These notes report only estimates from a machine-learned model of what the named methods would give, not calculations or measurements. Some random noise has been added.

With the ML-predicted HSE06 functional, the binding energy (positive if they attract) (between neutral defects) for the Ta–Be complex (Ta<sub>i</sub>–Be<sub>Si</sub>) in zinc-blende Si<sub>0.5</sub>Ge<sub>0.5</sub> (atomically ordered alloy) works out to 1.9 eV.
Result for the Bi_Si–Li_i complex in Si, ML-predicted HSE06 level, binding energy of the complex for neutral defects (> 0 is attractive): 0.37 eV.
Property: trap binding energy (last interstitial only, all species neutral, positive if trapped); system: the complex formed when the Pd_i defect joins a single ZnV defect in diamond-cubic Ge (Fd-3m); ML-predicted HSE06 value: about 3.12 eV.
Applied to the hydrogen–palladium complex (H$_{\mathrm{Ge}}$–Pd$_{\mathrm{i}}$) in zinc blende SiGe (compositionally ordered alloy), ML-predicted HSE06 gives the E$_{bind}$ for neutral pair from neutral constituents (energy released on pairing) as 3.0 eV.
The predicted complex binding energy for neutral defects (positive means attraction) for the S-Ta pair (S_i–Ta_i) in diamond cubic Si, using ML-predicted HSE06, is 0.8 eV.
Estimated overall cluster binding energy (all species neutral, positive when more stable than the fully separated parts) for a vacancy with one C and one Be on neighbouring lattice sites in diamond-cubic Ge (Fd-3m) (ML-predicted HSE06): 0.7 eV.
For a complex of a Ru-for-Ge substitution and a Ni-for-Ge substitution in zinc-blende SiGe (ordered alloy phase), the binding energy (positive if they attract) (between neutral defects) expected from ML-predicted HSE06 is 0.0 eV.
Question: For Nb on Ge's site next to interstitial O in zinc-blende SiGe (F-43m, an ordered alloy), what is the pair binding energy (positive means attraction) for neutral defects in ML-predicted HSE06? Answer: about 2.31 eV.
